ML-r²SCAN and HSE06 predicts that K₄RaSr₃Mo₂F₂₀ in P-3m1, no. 164 has a high-frequency relative permittivity of 2.2.
ML-r²SCAN with HSE06 band edges predicts that the interface between MoN and diamond(001) (remark: this method failed a lab check) has an n-type Schottky barrier of 4.1 eV.